Compound; Symmetry; Case; Functional; Result
LiNbWO6; P-421m; (001) surface, from the bulk band edges; ML-HSE06; electron affinity 3.62 eV
Au2InPt4Sc22Te6; P4mm; -; ML-r2SCAN; formation energy with spin-orbit coupling -0.95 eV/atom
Rb3BiS2 (rubidium bismuth sulfide); R-3c; -; ML-r2SCAN+rVV10 shifted to the HSE06 gap; Abbe number 7.2
Y5Pd2S2; Cmce; -; ML-PBEsol; density 5.94 g/cm³
MnCu4AuF2 (manganese copper gold fluoride); P4/mmm; -; ML-HSE06; estimated band gap with spin-orbit coupling 0.10 eV
Nd2WO6 (neodymium tungsten oxide); C2/c; evaluated at temperature T = 300 K; ML-r2SCAN; frequency below which heat is carried (90%) 177 cm-1
La-Zn-Ga-Hg compound La6Zn8Ga2Hg3; C2/m; -; ML-r2SCAN+rVV10; states at the Fermi level 0.599 per eV per atom
KVO3; R32; -; ML-r2SCAN+U; magnetisation 0.002 T
B2Ca2Co7PSb2; P1; -; ML-r2SCAN; universal anisotropy index 0.43
Au4Ba10P3Pd3Sc6; R-3; -; ML-r2SCAN; reflectance (550 nm) 38.5 %
Zr-Nb-Mn compound ZrNb2Mn3; P4/mmm; -; ML-r2SCAN; reflectance (dip in reflectance) 46.2 %
Ca2SeS; R-3m; -; ML-r2SCAN+SOC; r2SCAN gap with the coupling 2.37 eV